Estimated by a model fitted to DFT

β-Ga2O3, one Ge atom in place of a host Ga atom with a single Re atom replacing Ga as its nearest neighbour; ML-predicted HSE06 (remark: shallow levels aren't counted); energy of the +4/+3 transition above the valence band top: 1.14 eV
zinc-blende ZnSe, Ga occupying one Se site directly beside Re substituting for Zn; estimated HSE06 (remark: shallow levels aren't counted); +1/0 level relative to the VBM: 0.95 eV